Approximate values from a learned model for materials that may not exist (not first-principles results):

In0.5Ga0.5As–In0.5Al0.5As0.25P0.75 heterointerface on a (001) AlAs0.4375Sb0.5625 substrate / ML-HSE06 + SOC (remark: this method failed a lab check) / hole barrier from the first layer into the second: 0.43 eV
In0.75Al0.1875Ga0.0625As/In0.625Ga0.375As0.6875Sb0.3125 on InP0.6875Sb0.3125(001) / ML-HSE06 + SOC (remark: this method failed a lab check) / hole barrier from the first layer into the second: -0.32 eV
Al0.25Ga0.75N–Mg0.25Cd0.0625Zn0.6875O heterointerface on a (0001) GaN substrate / ML-HSE06 + SOC (remark: this method failed a lab check) / hole barrier from the first layer into the second: -0.08 eV
Al0.6875Ga0.3125P0.625Sb0.375/AlAs0.9375P0.0625 on AlAs0.4375P0.5625(001) / ML-HSE06 + SOC (remark: this method failed a lab check) / hole barrier from the first layer into the second: 0.73 eV
In0.3125Al0.6875P/Ge on Si(001) / ML-HSE06 + SOC (remark: this method failed a lab check) / hole barrier from the first layer into the second: -1.47 eV
InAs0.8125Sb0.1875–In0.3125Ga0.6875As0.4375P0.5625 heterointerface on a (001) In0.125Al0.875Sb substrate / ML-HSE06 + SOC (remark: this method failed a lab check) / hole barrier from the first layer into the second: -0.05 eV
GaAs0.875Sb0.125–In0.75Al0.25P heterointerface on a (001) GaAs substrate / ML-HSE06 + SOC (remark: this method failed a lab check) / hole barrier from the first layer into the second: 0.72 eV
In0.5Al0.0625Ga0.4375As–Al0.5625Ga0.4375P0.3125Sb0.6875 heterointerface on a (001) GaSb substrate / ML-HSE06 + SOC (remark: this method failed a lab check) / hole barrier from the first layer into the second: -0.11 eV
Ge–GaAs0.625P0.375 heterointerface on a (110) Zn0.1875Mg0.8125S substrate / ML-HSE06 + SOC (remark: this method failed a lab check) / hole barrier from the first layer into the second: 0.81 eV
In0.625Al0.375As–In0.125Al0.875P heterointerface on a (001) InP substrate / ML-HSE06 + SOC (remark: this method failed a lab check) / hole barrier from the first layer into the second: 0.41 eV
Al0.9375Ga0.0625Sb–In0.1875Ga0.8125Sb heterointerface on a (110) In0.1875Ga0.8125Sb substrate / ML-HSE06 + SOC (remark: this method failed a lab check) / hole barrier from the first layer into the second: -0.44 eV
In0.5Ga0.5Sb–ZnTe heterointerface on a (110) InP substrate / ML-HSE06 + SOC (remark: this method failed a lab check) / hole barrier from the first layer into the second: 1.04 eV
Si0.46875Ge0.53125–Si0.59375Ge0.40625 heterointerface on a (001) Si0.75Ge0.25 substrate / ML-HSE06 + SOC (remark: this method failed a lab check) / hole barrier from the first layer into the second: 0.13 eV
Al0.6875Ga0.3125As/In0.125Ga0.875As0.9375P0.0625 on GaAs(110) / ML-HSE06 + SOC (remark: this method failed a lab check) / hole barrier from the first layer into the second: -0.43 eV
InP0.625Sb0.375–GaP heterointerface on a (110) InSb substrate / ML-HSE06 + SOC (remark: this method failed a lab check) / hole barrier from the first layer into the second: -0.08 eV
In0.3125Ga0.6875As–GaAs0.875P0.125 heterointerface on a (001) InAs0.375P0.625 substrate / ML-HSE06 + SOC (remark: this method failed a lab check) / hole barrier from the first layer into the second: -0.08 eV